Learned estimates of DFT results for possibly hypothetical materials

When Fm-3m Al(110) on Fm-3m SrF2(110) is calculated with ML-r2SCAN+rVV10, the interface dipole is 2.5 eV.
When Fd-3m NdPt2(110) on Pm-3m SrTiO3(110) is calculated with ML-r2SCAN+rVV10, the interface dipole is -0.7 eV.
We ran ML-r2SCAN+rVV10 on Fdd2 TiP₂S₆ (110) on R-3m RbLuSe₂ (10-14) and found that its interface dipole is 0.7 eV.
When P4/nmm PrOBr (001) on P2₁/c Ba₃As₁₄ (010) is calculated with ML-r2SCAN+rVV10, the interface dipole is -0.1 eV.